Mn3Cu3(AsO4)4 [P2_1, no. 4] was studied in ML-HSE06, where its estimated band gap equals 2.23 eV.